Machine-learning estimates, not calculations

Q: What does ML-estimated HSE06 give for a pair made of a native O interstitial and La incorporated on the Hf sublattice in polar orthorhombic HfO2 (Pca21)?
A: The binding energy (positive if they attract) (La_Hf(0) + O_i(+2) → La_Hf–O_i(+2)) is 0.88 eV.

Task: estimate the ML-estimated HSE06 result for Sc on Ga's site next to Ta on Zn's site in InGaZnO4 (P2/m) (an ordered alloy).
Answer: binding energy (positive if they attract) (Fermi level at the valence band's top) 0.12 eV